According to ML-r²SCAN, a-Zn0.84Hf0.16O1.16 (remark: a learned potential made the glass) has a static dielectric constant of 14.

According to ML-r²SCAN, amorphous Si76N24 oxynitride with 33% N (remark: a learned potential made the glass) has a static dielectric constant of 6.3.

At the ML-r²SCAN level, amorphous In76Ti24 oxide (remark: a learned potential made the glass) shows a static dielectric constant of 19.

According to ML-r²SCAN, a-Ta0.63Ti0.27Ga0.1O2.27 (remark: a learned potential made the glass) has a static dielectric constant of 20.

According to ML-r²SCAN, a-Ta0.63Si0.37O2.31 (remark: a learned potential made the glass) has a static dielectric constant of 11.

At the ML-r²SCAN level, a-Se0.63Ga0.31Sb0.06 (remark: a learned potential made the glass) shows a static dielectric constant of 14.

According to ML-r²SCAN, amorphous boron-nitrogen-hydrogen (55 at.% B, 34 at.% N and 11 at.% H, 2.849 g/cm3) (remark: a learned potential made the glass) has a static dielectric constant of 10.

At the ML-r²SCAN level, amorphous Al51Ti27Zr22 oxide (remark: a learned potential made the glass) shows a static dielectric constant of 16.

At the ML-r²SCAN level, a-Sn0.48Si0.35W0.17O2.17 (remark: a learned potential made the glass) shows a static dielectric constant of 9.

At the ML-r²SCAN level, a-Hf0.51La0.43Al0.06O1.76 (remark: a learned potential made the glass) shows a static dielectric constant of 21.

At the ML-r²SCAN level, amorphous As20Ge26Si13Se41 (remark: a learned potential made the glass) shows a static dielectric constant of 13.

At the ML-r²SCAN level, a-Ge0.76Al0.24O1.88 (remark: a learned potential made the glass) shows a static dielectric constant of 6.5.

According to ML-r²SCAN, amorphous Ag37Ge24Zn21Zr18 oxide (remark: a learned potential made the glass) has a static dielectric constant of 15.

At the ML-r²SCAN level, amorphous Si61Ti16Y15B8 oxide (remark: a learned potential made the glass) shows a static dielectric constant of 7.2.

At the ML-r²SCAN level, amorphous Ge88Ag12 oxide (remark: a learned potential made the glass) shows a static dielectric constant of 7.3.

At the ML-r²SCAN level, a-Al0.67Sr0.33O1.34 (remark: a learned potential made the glass) shows a static dielectric constant of 10.

According to ML-r²SCAN, a-Al0.44Si0.28Ba0.28O1.5 (remark: a learned potential made the glass) has a static dielectric constant of 9.

At the ML-r²SCAN level, a-Al0.56In0.34Sn0.1O1.55 (remark: a learned potential made the glass) shows a static dielectric constant of 12.

At the ML-r²SCAN level, a-Si0.48Hf0.32Zr0.2Ox (remark: a learned potential made the glass) shows a static dielectric constant of 10.

At the ML-r²SCAN level, amorphous Si74Al18Cu8 oxynitride with 45% N (remark: a learned potential made the glass) shows a static dielectric constant of 7.2.

At the ML-r²SCAN level, amorphous Si65Co35 oxynitride with 20% N (remark: a learned potential made the glass) shows a static dielectric constant of 6.8.

At the ML-r²SCAN level, amorphous Zn74W14Sn12 oxide (remark: a learned potential made the glass) shows a static dielectric constant of 15.

At the ML-r²SCAN level, a-Ge0.52Sn0.34Se0.14 (remark: a learned potential made the glass) shows a static dielectric constant of 28.

At the ML-r²SCAN level, amorphous Te7Si88S5 (remark: a learned potential made the glass) shows a static dielectric constant of 14.

According to ML-r²SCAN, a-Zr0.55Ti0.35Nb0.1O2.05 (remark: a learned potential made the glass) has a static dielectric constant of 26.

According to ML-r²SCAN, a-La0.47Al0.37Mg0.16O1.42 (remark: a learned potential made the glass) has a static dielectric constant of 17.

According to ML-r²SCAN, amorphous Zn71In25Mg4 oxide (remark: a learned potential made the glass) has a static dielectric constant of 13.

According to ML-r²SCAN, a-TeHfOx (Te:Hf = 90:10) (remark: a learned potential made the glass) has a static dielectric constant of 22.

According to ML-r²SCAN, a-Ti0.61Nb0.31Ta0.08O2.19 (remark: a learned potential made the glass) has a static dielectric constant of 28.

According to ML-r²SCAN, a-Si0.75Sr0.25O1.75 (remark: a learned potential made the glass) has a static dielectric constant of 6.4.

At the ML-r²SCAN level, a-Te0.61Sb0.34Ge0.05 (remark: a learned potential made the glass) shows a static dielectric constant of 42.

At the ML-r²SCAN level, a-Ge0.37Se0.3Te0.3As0.03 (remark: a learned potential made the glass) shows a static dielectric constant of 18.